Machine-learning estimates, not calculations

## wurtzite AlN (P63mc), nearest-neighbour pair of substitutional P on the N site and the Se-on-N substitution
ML-estimated HSE06 results
binding energy (positive if they attract) (Fermi level at the valence band's top): -0.46 eV

## 4H-SiC, nearest-neighbor pair of substitutional tellurium on the silicon sublattice and carbon substituting for silicon
ML-estimated HSE06 results
Fermi-level-dependent binding energy at the conduction band's bottom: 0.68 eV

## α-Al2O3 (R-3c), Li substituting for Al next to substitutional Ti on the Al site
ML-HSE06 results
reaction energy gain for Li_Al(-2) + Ti_Al(+1) → Li_Al–Ti_Al(-1): 1.31 eV

## monoclinic HfO2 (P21/c), Si_O-W_Hf pair
ML-estimated HSE06 results
remark: shallow levels aren't counted
E_C − ε(-1/-2): 1.18 eV

## BN (P63/mmc), La_i with charge +3, hexagonal
ML-HSE06 results
rate-limiting migration barrier: 0.89 eV

## GeO2 (P42/mnm), Lu_int, q = +3, rutile
estimated r2SCAN results
migration barrier: 1.86 eV

## HfZrO4 (Pc), nearest-neighbour pair of substitutional Sr on the Hf site and the C_i defect, an ordered alloy
ML-HSE06 results
binding energy (positive if they attract) (Sr_Hf(-2) + C_i(+4) → Sr_Hf–C_i(+2)): 1.89 eV